Values estimated by a neural network for known or invented materials:

With ML-r2SCAN meta-GGA, we obtain for NaTh2S3 [P63/mmc] a modulus of rigidity of 29.2 GPa. With ML-r2SCAN with HSE06's shift, we obtain for amorphous Si60Hf21Te19 oxynitride with 53% N (remark: a learned potential made the glass; this method failed a lab check) a predicted Tauc gap of 3.46 eV. With ML-r2SCAN meta-GGA, we obtain for Na2Ta6Nb3C4 [P4/mmm] a formation energy from the elements of -0.32 eV/atom. Calculations on C14H10N2O [P21, monoclinic] with ML-r2SCAN meta-GGA yield an electronic part of the relative permittivity (εel) of 3.15. With ML-r2SCAN meta-GGA, we obtain for Ca3AlP3 [P21/c] an incompressibility of 55 GPa. Calculations on the (201) surface plane of iron osmium boride (FeOsB) [P4/mbm, tetragonal] with ML-r2SCAN meta-GGA yield an E_vac − EF of 4.96 eV. With ML-HSE06 hybrid DFT, we obtain for MoSbO4 [I41md, tetragonal] a predicted band gap of 0.14 eV. With ML-r2SCAN+rVV10, we obtain for K3Sc2BiS6 [C2/m] a mh of 1.32 m₀. Calculations on Ba in Cu at 850 K with ML-r2SCAN meta-GGA yield an intergranular segregation free energy of -2.26 eV. With ML-r2SCAN meta-GGA, we obtain for scandium titanium boride (ScTi8B18) [P6/mmm, hexagonal] an electron-phonon resistivity at 300 K of 8.1 uOhm cm. Calculations on ordered Cs2MgSn0.5Ge0.5Te4 [Cc, monoclinic] with ML-HSE06 hybrid DFT yield a predicted band gap of 1.51 eV. With ML-r2SCAN meta-GGA, we obtain for calcium lanthanum gallium oxide (CaLaGa3O7) [Cmm2, orthorhombic] (at 300 K) a κL (isotopically pure) of 1.44 W m-1 K-1.